Machine-learning estimates, not calculations

ML-predicted HSE06 run on Si (Fd-3m), Sr_Si-V_Si pair carrying total charge +2, diamond-cubic finished: rate-limiting migration barrier = 2.42 eV
ML-r2SCAN run on TiO2 (P42/mnm), Y in interstitial configuration carrying total charge +3, rutile finished: long-range migration barrier = 1.38 eV
estimated r2SCAN run on SiC (P63mc), interstitial Ba atom, q = +2, 4H finished: migration barrier = 2.38 eV
ML-r2SCAN run on Al2O3 (R-3c), Sc migration by the interstitial mechanism, corundum, charge +1 finished: activation energy for migration = 2.6 eV
estimated r2SCAN run on ZnS (F-43m), interstitial Re atom in charge state +1, zinc-blende finished: migration barrier = 1.24 eV
estimated HSE06 run on ZrO2 (P21/c), interstitial As atoms in the +3 charge state, monoclinic finished: rate-limiting migration barrier = 3.03 eV